crystal & space group & method & cohesive energy [eV/atom] \\
\hline
YRh$_3$PSb & Pbcm & ML-r²SCAN & 5.34 \\
Zr$_3$Mg$_2$O$_3$F$_{10}$ & Pmc2$_1$ & ML-r²SCAN & 5.99 \\
Mn$_2$Ge$_3$Te$_9$As$_3$P$_8$ & C2/c & ML-r2SCAN+rVV10 & 3.20 \\
Ge2TeS2 & P21/m & ML-r²SCAN & 3.35 \\
RuIn15Sb8P8 & C2 & ML-r2SCAN+rVV10 & 3.21 \\
MoLaCaNaO$_6$ & Pna2$_1$ & ML-r²SCAN & 5.81 \\
Sn$_{32}$Ni$_{24}$Cu$_7$GaLa$_{16}$ & Cm & ML-r²SCAN & 4.39 \\
AlMn$_3$Y$_3$SrSi$_4$B$_{12}$ & P1 & ML-r²SCAN & 5.52 \\
Pd3Ag2Ni & P4/mmm & ML-r²SCAN & 3.82 \\
Hf$_7$O$_5$ (hafnium oxide) & Immm & ML-r²SCAN & 7.19 \\
Sc35InSb18P18 & P3m1 & ML-r²SCAN & 4.83 \\
BeCaSn$_2$P$_4$ (beryllium calcium tin phosphide) & Pc & ML-r²SCAN & 3.65 \\
O$_5$NiGa$_6$ & Cmmm & ML-r²SCAN & 4.39 \\
RuBa$_2$SbO$_6$ & P2$_1$/c & ML-r²SCAN & 5.11 \\
Hf$_2$Rh$_9$Si (hafnium rhodium silicide) & P4/mmm & ML-r²SCAN & 6.26 \\
K$_2$Ir$_3$Mg$_3$ intermetallic & P4$_2$/m & ML-r2SCAN+rVV10 & 3.77 \\
CsLiReF$_6$ (cesium lithium rhenium fluoride) & P-31c & ML-r²SCAN & 4.46 \\
MgV$_6$S$_8$ (magnesium vanadium sulfide) & P-1 & ML-r²SCAN & 4.85 \\
Si$_2$GeSe$_6$ & P-3m1 & ML-r2SCAN+rVV10 & 3.64 \\
SnNbTe4 & C2/m & ML-r2SCAN+rVV10 & 3.68 \\
Hf3ZrCd3W & P1 & ML-r²SCAN & 4.56 \\
Ca$_2$YNbO$_6$ (calcium yttrium niobium oxide) & R3 & ML-r²SCAN & 6.57 \\
SrNi$_2$Zn intermetallic & R-3m & ML-r²SCAN & 3.30 \\
Sb4O4S3 & Amm2 & ML-r²SCAN & 3.66 \\
Nb2RhAg & Pmma & ML-r²SCAN & 5.46 \\
TiRh$_5$Ga$_2$ intermetallic & I4/mmm & ML-r²SCAN & 5.37 \\
NaAl$_6$As$_2$Se$_3$ & C2/m & ML-r²SCAN & 3.70 \\
Ni$_2$GeRh & Pbcm & ML-r²SCAN & 4.93 \\
TiMn2Sb & Ama2 & ML-r²SCAN & 3.68 \\
MnPd$_2$Ga intermetallic & P6$_3$/mmc & ML-r²SCAN & 4.09 \\
cubic SrScAlTiO₆ & P-43n & ML-r²SCAN & 6.55 \\
As$_2$InGe$_2$ & C2/m & ML-r²SCAN & 3.26 \\